Estimates, from a fitted model

Columns: ML-estimated thermal conductivity [W/(cm K)]; ML-estimated heat of formation [eV/at.]; ML-estimated Debye temperature Θ_D [kelvin]; ML-estimated volume per atom V₀ [Å³ per atom]; ML-estimated Young's modulus [gigapascals]
Eu2Ge2O7 is 0.0437, -2.72, 386, 13.5, 140
SrFPbYSe3 is 0.0096, -2.08, 223, 25, 71
SrZnAsF is 0.0232, -2.05, 323, 19.3, 80
ordered In0.75Al1.25O3 is 0.089, -2.85, 637, 10.4, 260
Zr0.56Ti0.44CoSb is 0.118, -0.72, 397, 17.9, 200
ScAsO4 (scandium orthoarsenate) is 0.093, -2.58, 584, 11.3, 200
Si3N3.61F0.1O0.22 is 0.271, -1.38, 910, 11.2, 290
Sm2Ti2S7 is 0.0084, -1.87, 327, 20, 100
Nd3Mg9Zn3As2P9 is 0.0200, -0.94, 366, 21, 100
Cu0.55Ag0.3Tl0.1YTe2 is 0.0085, -1.08, 193, 28, 55
FeNiS2 is 0.058, -0.54, 338, 15.4, 100
RbGe3Br7 is 0.00453, -0.88, 133, 32, 18
RbAlS2 is 0.0166, -1.57, 218, 27, 28
CaPr0.05Nd0.95FeCuO5.08 is 0.0390, -2.47, 438, 11.9, 170
Zr2S4O is 0.0301, -2.04, 320, 19.6, 80
Li3Lu2I6Cl3 is 0.0069, -1.74, 141, 31, 22